Predictions of a model fitted to DFT for possibly hypothetical materials

According to ML-r2SCAN+rVV10 with HSE06 band edges, the RbCl (100) (Fm-3m)/CaO (100) (Fm-3m) heterointerface has a valence offset (film less substrate) of -2.1 eV.
At the ML-r2SCAN+rVV10 with HSE06 band edges level, Fm-3m CaO(100) on P4/nmm GdOF(001) (remark: 4f levels left out) shows a valence offset (film less substrate) of 1.4 eV.
According to ML-r2SCAN+rVV10 with HSE06 band edges, the Sm2O2S (01-11) (P-3m1)/Mg2Ge (111) (Fm-3m) heterointerface (remark: 4f levels left out) has a valence offset (film less substrate) of -3.1 eV.
According to ML-r2SCAN+rVV10 with HSE06 band edges, F-43m GaAs(100) on P-3m1 MgCl2(0001) has a valence offset (film less substrate) of 4.6 eV.
According to ML-r2SCAN+rVV10 with HSE06 band edges, the AlInP2 (112) (P-4m2) [zincblende (110)]/CuGaTe2 (110) (I-42d) heterointerface has a valence offset (film less substrate) of -0.8 eV.
At the ML-r2SCAN+rVV10 with HSE06 band edges level, Pbca PdSe2(001) on P-3m1 BaMg2Bi2(10-11) shows a valence offset (film less substrate) of -0.8 eV.
At the ML-r2SCAN+rVV10 with HSE06 band edges level, the ZnSe (111)A (F-43m)/Ba2ZnBi2 (010) (Ibam) heterointerface shows a valence offset (film less substrate) of -1.8 eV.
At the ML-r2SCAN+rVV10 with HSE06 band edges level, P4/nmm AgLaOS(001) on P-3m1 SrMg2Sb2(0001) shows a valence offset (film less substrate) of -0.9 eV.
At the ML-r2SCAN+rVV10 with HSE06 band edges level, the MoO3 (100) (Pnma)/LaVO4 (010) (P2_1/c) heterointerface, coincidence cell 3 shows a valence offset (film less substrate) of -1.6 eV.
At the ML-r2SCAN+rVV10 with HSE06 band edges level, Pnma GeSe(100) on Ia-3 Gd2O3(110) (remark: 4f levels left out) shows a valence offset (film less substrate) of 2.8 eV.
At the ML-r2SCAN+rVV10 with HSE06 band edges level, F-43m ZnSe(110) on Fm-3m Na2S(110) shows a valence offset (film less substrate) of 1.2 eV.
At the ML-r2SCAN+rVV10 with HSE06 band edges level, the CaCN2 (01-12) (R-3m)/MoTe2 (0001) (P6_3/mmc) heterointerface, coincidence cell 2 shows a valence offset (film less substrate) of -0.5 eV.
According to ML-r2SCAN+rVV10 with HSE06 band edges, the KI (100) (Fm-3m)/BaF2 (110) (Fm-3m) heterointerface has a valence offset (film less substrate) of 3.5 eV.
According to ML-r2SCAN+rVV10 with HSE06 band edges, the SiO2 (100) (I-42d)/La2O3 (01-11) (P-3m1) heterointerface, coincidence cell 3 has a valence offset (film less substrate) of -2.1 eV.
According to ML-r2SCAN+rVV10 with HSE06 band edges, the SrO (100) (Fm-3m)/YN (100) (Fm-3m) heterointerface, coincidence cell 2 has a valence offset (film less substrate) of -2.0 eV.
At the ML-r2SCAN+rVV10 with HSE06 band edges level, the CaPtO3 (110) (Cmcm)/MgTe2O5 (001) (Pbcn) heterointerface shows a valence offset (film less substrate) of -0.3 eV.
According to ML-r2SCAN+rVV10 with HSE06 band edges, the CuAlO2 (01-12) (R-3m)/MgSiN2 (010) (Pna2_1) heterointerface has a valence offset (film less substrate) of 0.9 eV.
According to ML-r2SCAN+rVV10 with HSE06 band edges, the Bi2O3 (010) (P2_1/c)/AgTaF6 (001) (P4_2/mcm) heterointerface has a valence offset (film less substrate) of 1.5 eV.
At the ML-r2SCAN+rVV10 with HSE06 band edges level, the RbAu (110) (Pm-3m)/RuP2 (010) (Pnnm) heterointerface shows a valence offset (film less substrate) of 0.6 eV.
According to ML-r2SCAN+rVV10 with HSE06 band edges, the MoS2 (0001) (P6_3/mmc)/Ba2ZnSb2 (110) (Ibam) heterointerface has a valence offset (film less substrate) of -1.2 eV.
According to ML-r2SCAN+rVV10 with HSE06 band edges, the K2Te (111) (Fm-3m)/SrCu2O2 (100) (I4_1/amd) heterointerface has a valence offset (film less substrate) of -0.2 eV.
According to ML-r2SCAN+rVV10 with HSE06 band edges, Ibam SiS2(010) on Fm-3m TmO(100) (remark: 4f levels left out) has a valence offset (film less substrate) of -2.2 eV.
At the ML-r2SCAN+rVV10 with HSE06 band edges level, the MgGeN2 (010) (Pna2_1)/MoS2 (0001) (P6_3/mmc) heterointerface shows a valence offset (film less substrate) of -0.9 eV.
According to ML-r2SCAN+rVV10 with HSE06 band edges, the TiPtGe (110) (F-43m)/SnSe (010) (Cmcm) heterointerface, coincidence cell 2 has a valence offset (film less substrate) of 0.0 eV.